Predictions of a model fitted to DFT.

[ML-r²SCAN with HSE06's shift] amorphous Sn68In29Zn3 oxide (remark: a learned potential made the glass; this method failed a lab check): estimated E_g (Tauc) = 2.1 eV
[ML-r²SCAN with HSE06's shift] amorphous Ti70Ge17Ta13 oxide (remark: a learned potential made the glass; this method failed a lab check): estimated E_g (Tauc) = 4.2 eV
[ML-r²SCAN with HSE06's shift] amorphous Hf52Y19Zr15Si14 oxide (remark: a learned potential made the glass; this method failed a lab check): estimated E_g (Tauc) = 5.5 eV
[ML-r²SCAN with HSE06's shift] amorphous Sb20In16Te64 (remark: a learned potential made the glass; this method failed a lab check): estimated E_g (Tauc) = 0.8 eV
[ML-r²SCAN with HSE06's shift] amorphous ZrO2-HfO2-BaO (21 mol% HfO2 and 9 mol% BaO, balance ZrO2) (remark: a learned potential made the glass; this method failed a lab check): estimated E_g (Tauc) = 5.2 eV
[ML-r²SCAN with HSE06's shift] amorphous Se48Te44Ga8 (remark: a learned potential made the glass; this method failed a lab check): estimated E_g (Tauc) = 0.7 eV
[ML-r²SCAN with HSE06's shift] amorphous Te82S11As7 (remark: a learned potential made the glass; this method failed a lab check): estimated E_g (Tauc) = 0.5 eV
[ML-r²SCAN with HSE06's shift] amorphous SiO2-Al2O3-Y2O3 (25.7 mol% Al2O3 and 13.2 mol% Y2O3, balance SiO2) (remark: a learned potential made the glass; this method failed a lab check): estimated E_g (Tauc) = 6.4 eV
[ML-r²SCAN with HSE06's shift] amorphous Ta41Bi30W22Te7 oxide (remark: a learned potential made the glass; this method failed a lab check): estimated E_g (Tauc) = 4.0 eV
[ML-r²SCAN with HSE06's shift] amorphous Ge22Sb5Se65Te8 (remark: a learned potential made the glass; this method failed a lab check): estimated E_g (Tauc) = 1.5 eV
[ML-r²SCAN with HSE06's shift] amorphous Te0.67Al0.22La0.11O1.36N0.32 (remark: a learned potential made the glass; this method failed a lab check): estimated E_g (Tauc) = 3.3 eV
[ML-r²SCAN with HSE06's shift] amorphous Sr36Fe31Ta29P4 oxide (remark: a learned potential made the glass; this method failed a lab check): estimated E_g (Tauc) = 4.5 eV
[ML-r²SCAN with HSE06's shift] amorphous Ge26Se53Te21 (remark: a learned potential made the glass; this method failed a lab check): estimated E_g (Tauc) = 1.3 eV
[ML-r²SCAN with HSE06's shift] amorphous Se48Ga31Te21 (remark: a learned potential made the glass; this method failed a lab check): estimated E_g (Tauc) = 1.1 eV
[ML-r²SCAN with HSE06's shift] amorphous Zr57Sr43 oxynitride with 76% N (remark: a learned potential made the glass; this method failed a lab check): estimated E_g (Tauc) = 2.7 eV
[ML-r²SCAN with HSE06's shift] amorphous Ge45Se28Si24Te3 (remark: a learned potential made the glass; this method failed a lab check): estimated E_g (Tauc) = 0.8 eV